Estimates for ideal, clean interfaces

When a cubic HfW2(100)/orthorhombic Bi2GeO5(110) stack is calculated with surrogate r2SCAN+rVV10 (remark: this method failed a lab check: work of separation), the interface separation energy is 3.5 J/m².